Estimates for ideal, clean interfaces

Q: What does surrogate r2SCAN+rVV10 give for the cubic Fe(100)/orthorhombic BaCl2(100) interface (remark: this method failed a lab check: work of separation)?
A: The work of separation is 0.53 J/m².